cubic PrN(100)/orthorhombic CaTiO3(100) heterojunction, lattice match 3 by ML-r2SCAN+rVV10 with HSE06 band edges (remark: 4f levels left out) -> valence-band offset (PrN minus CaTiO3) 3.2 eV
skutterudite CoSb3(110)/cubic ZnS(110) heterojunction by ML-r2SCAN+rVV10 with HSE06 band edges -> valence-band offset (CoSb3 minus ZnS) 1.8 eV
tetragonal BaSe3(101)/rhombohedral Bi2Se3(0001) heterojunction by ML-r2SCAN+rVV10 with HSE06 band edges -> valence-band offset (BaSe3 minus Bi2Se3) 0.3 eV
rhombohedral InF3(0001)/rhombohedral InGaZnO4(11-20) heterojunction by ML-r2SCAN+rVV10 with HSE06 band edges -> valence-band offset (InF3 minus InGaZnO4) -3.0 eV
cubic AlAs(110)/cubic Cs2SnCl6(110) heterojunction by ML-r2SCAN+rVV10 with HSE06 band edges -> valence-band offset (AlAs minus Cs2SnCl6) 2.9 eV
Pnna BiTaO4(010) on Fm-3m KBr(100) by ML-r2SCAN+rVV10 with HSE06 band edges -> valence-band offset (BiTaO4 minus KBr) 0.3 eV
Fm-3m Na2Te(110) on R-3c CaCO3(0001) by ML-r2SCAN+rVV10 with HSE06 band edges -> valence-band offset (Na2Te minus CaCO3) 2.5 eV
Pmc21 AlGaN2(010) [wurtzite (10-10)] on Fm-3m SnF3(100) by ML-r2SCAN+rVV10 with HSE06 band edges -> valence-band offset (AlGaN2 minus SnF3) 0.4 eV
pyrochlore La2Zr2O7(110)/orthorhombic RuSb2(010) heterojunction, lattice match 2 by ML-r2SCAN+rVV10 with HSE06 band edges -> valence-band offset (La2Zr2O7 minus RuSb2) -2.5 eV
cubic PbS(100)/cubic C(100) heterojunction by ML-r2SCAN+rVV10 with HSE06 band edges -> valence-band offset (PbS minus C) 1.0 eV
P42/mnm CoF2(100) on P-4m2 InGaP2(112) [zincblende (110)] by ML-r2SCAN+rVV10 with HSE06 band edges -> valence-band offset (CoF2 minus InGaP2) -2.0 eV
tetragonal Ba4Sb2O(001)/cubic NaBr(100) heterojunction by ML-r2SCAN+rVV10 with HSE06 band edges -> valence-band offset (Ba4Sb2O minus NaBr) 3.4 eV
Pnma PbCl2(101) on Cmc21 BaMgF4(010) by ML-r2SCAN+rVV10 with HSE06 band edges -> valence-band offset (PbCl2 minus BaMgF4) 2.6 eV
monoclinic Gd3BiO3(20-1)/monoclinic MgGeO3(11-1) heterojunction by ML-r2SCAN+rVV10 with HSE06 band edges (remark: 4f levels left out) -> valence-band offset (Gd3BiO3 minus MgGeO3) 4.8 eV
tetragonal SrS2(001)/cubic BaS(100) heterojunction by ML-r2SCAN+rVV10 with HSE06 band edges -> valence-band offset (SrS2 minus BaS) -0.9 eV
rhombohedral Ba3W2O9(11-23)/cubic GaAs(100) heterojunction, lattice match 2 by ML-r2SCAN+rVV10 with HSE06 band edges -> valence-band offset (Ba3W2O9 minus GaAs) -4.0 eV